Estimates from a network trained on simulations for real and hypothetical materials.

Formula; Functional; Remark; Work of separation [J/m²]
interface between Bi (0001) and delafossite-type PtCoO2 (01−12); ML-r²SCAN+rVV10; this method failed a lab check; 0.93
interface between Cu (001) and rock salt-type HfC (110); ML-r²SCAN+rVV10; this method failed a lab check; 3.65
interface between Pb (001) and scheelite-type SrMoO4 (112); ML-r²SCAN+rVV10; this method failed a lab check; 0.36
interface between W (110) and rock salt-type NbC (110); ML-r²SCAN+rVV10; this method failed a lab check; 5.23
interface between W (110) and baryte-type BaSO4 (001); ML-r²SCAN+rVV10; this method failed a lab check; 0.61
interface between CuPd (110) and Ca-terminated orthorhombic perovskite-type CaSnO3 (010); ML-r²SCAN+rVV10; this method failed a lab check; 1.11
Ta(110) on Pd2Si(11−21) (Fe2P structure); ML-r²SCAN+rVV10; this method failed a lab check; 4.11
NiAl(110) on LaScO3(010) (orthorhombic perovskite structure); ML-r²SCAN+rVV10; this method failed a lab check; 1.48
interface between V (110) and CrB-type VB (101); ML-r²SCAN+rVV10; this method failed a lab check; 5.43
interface between Sn (100) and monoclinic tungsten trioxide-type WO3 (−101); ML-r²SCAN+rVV10; this method failed a lab check; 0.49
interface between K (110) and Pd-terminated delafossite-type PdCoO2 (0001); ML-r²SCAN+rVV10; this method failed a lab check; 2.12
interface between Os (0001) and MnP-type PtSi (011); ML-r²SCAN+rVV10; this method failed a lab check; 3.50